Estimated by a model fitted to DFT

zinc-blende ZnSe, Se-site Te with an adjacent Se vacancy, q = +1 | surrogate HSE06 | migration energy: 2.16 eV
SiC, Na on the C site paired with a C vacancy in charge state +1, 3C | estimated HSE06 | migration barrier: 5.48 eV
beta-Ga2O3 (C2/m), Mo on Ga's site next to interstitial Mn | ML-estimated HSE06 (remark: shallow levels aren't counted) | thermodynamic charge transition level (+2/+1) from the valence band: 2.69 eV
AlAs (F-43m), Ta on interstitial sites carrying total charge +3, zinc-blende | surrogate r2SCAN | long-range migration barrier: 1.71 eV
rhombohedral LaAlO3, F_O substitutional defect next to the Y-on-La substitution | surrogate HSE06 (remark: shallow levels aren't counted) | location of ε(+2/+1) above the valence band edge: 0 eV
ZnTe, diffusing Cr interstitials with charge +3, zinc-blende | ML-estimated HSE06 | activation energy for migration: 0.96 eV
quartz (SiO2) (P3221), Li-on-Si substitution immediately neighbouring one Lu atom in place of a host Si atom | ML-HSE06 | neutral complex dissociation energy: 3.29 eV
monoclinic HfO2 (P21/c), Re on Hf's site next to interstitial C | ML-estimated HSE06 (remark: shallow levels aren't counted) | ε(+2/+1) − E_V: 2.61 eV